Estimates, from a fitted model

Columns: ML-estimated lattice constant a [Angstrom]; ML-estimated linear coefficient of thermal expansion [10⁻⁶ K⁻¹]; ML-estimated atomic volume Ω [Å³ per atom]; ML-estimated Debye temperature [K]; ML-estimated coefficient of thermal conductivity [W/(m K)]
CsCuN₂ (P4/mmm) | 5.347 26.4 23 190 2.5
Sm₂Al₀.₅Si₂.₅N₃.₃O₃.₇ (P-42₁m) | 8.26 5.8 12.9 540 3.4
Sr5Sn5Pb (P-6m2) | 7.32 18.2 33 200 4.4
Gd₄Au₉ (P-43m) | 4.936 13.9 21 180 23
Pr3Se4O12F (P63mc) | 10.01 16.3 15.8 300 1.3
Zr₆.₂₂Mn₀.₆₂₀₅Hg₀.₁₀₉₅Te₂.₀₅ (P-62m) | 8.48 10.3 22 270 4.5
Ir0.95Cu0.05O2 (P42/mnm) | 4.612 4.9 10.7 420 74
SnGa (Pm-3m) | 4.477 20.7 23 190 48
Sr₃BTe₅ (P6₃/mcm) | 10.64 17.6 32 160 0.77
Pr₂Rh₃Si₄ (P4₁2₁2) | 5.693 10.8 17.3 360 13
Tl₂AgMnF₆ (I4/mmm) | 7.14 20.8 16.0 190 0.71
SrDyScO4 (I4/mmm) | 5.201 9.9 13.7 480 2.4
TbCdPt4 (F-43m) | 7.52 9.9 17.7 240 14
HfSnS (P4/nmm) | 3.768 10.7 19.8 320 22
As₃PdH₃ (Pm-3n) | 8.57 18.0 14.7 240 11
FeAg₂SiSe₄ (I-42m) | 6.028 7.0 24 200 0.58